{"formula": "monoclinic C6Na4INO", "sg": "P21/c", "xc": "ML-r2SCAN+rVV10 shifted to the HSE06 gap", "threshold energy for direct absorption of 10 per micrometer [eV]": 4.35}
{"formula": "BaPb2F6", "sg": "I4/mmm", "xc": "ML-r2SCAN+U and HSE06", "band center of the strongest IR absorption [1/cm]": 117}
{"formula": "orthorhombic Ti4IrPt12W2", "sg": "Pmm2", "xc": "ML-r2SCAN meta-GGA", "ε2 at 2 eV excluding the intraband (Drude) term": 33.6}
{"formula": "Zr6NaO", "sg": "P-1", "xc": "ML-r2SCAN meta-GGA", "ε2 at 0.75 eV excluding the intraband (Drude) term": 39.7}
{"formula": "rhombohedral ordered Bi2S1.5Se1.5", "sg": "R3m", "case": "at 300 K", "xc": "ML-r2SCAN+rVV10", "median free path of the heat carriers [nm]": 34.1}
{"formula": "YZn3Fe4O12", "sg": "Im-3", "xc": "ML-r2SCAN+U", "transport spin polarisation [%]": 100}
{"formula": "orthorhombic Hf5CN4", "sg": "Immm", "xc": "ML-r2SCAN meta-GGA", "(ρλ)_max (worst transport axis) [×10⁻¹⁶ Ω m²]": 9.9}
{"formula": "CrNbO4", "sg": "C2/m", "xc": "ML-r2SCAN+U", "mass density [g/cm3]": 4.66}
{"formula": "monoclinic Ba5Al4Pd3", "sg": "C2/m", "xc": "ML-r2SCAN meta-GGA", "elastic modulus [GPa]": 33.1}
{"formula": "P21/c XeF4(10-2) on C2/c SrGeO3(10-1)", "xc": "ML-r2SCAN+rVV10", "interface dipole (ID) [eV]": 0.85}
{"formula": "orthorhombic Ba4In7Ag40Pt", "sg": "Fmmm", "xc": "ML-r2SCAN meta-GGA", "Re(ε) at 633 nm": -16.6}
{"formula": "orthorhombic YPd2Rh5", "sg": "Immm", "xc": "ML-r2SCAN meta-GGA", "C13 [GPa]": 140}
{"formula": "InAl2Sb3", "sg": "Cc", "xc": "ML-HSE06 hybrid DFT", "high-frequency polarizability α∞ [Å³ per formula unit]": 33.7}
{"formula": "rhombohedral SrPbHf2O6", "sg": "R3", "xc": "ML-r2SCAN meta-GGA", "ab-plane hole mass [m0]": 2.40}
{"formula": "TlI-type TlBr", "xc": "ML-r2SCAN+rVV10", "zone-center wavenumber νLO of the highest longitudinal mode [1/cm]": 134}
{"formula": "tetragonal NaYSiS4", "sg": "I-4", "case": "at 300 K", "xc": "ML-r2SCAN meta-GGA", "50% thermal conductivity accumulation frequency [1/cm]": 37.2}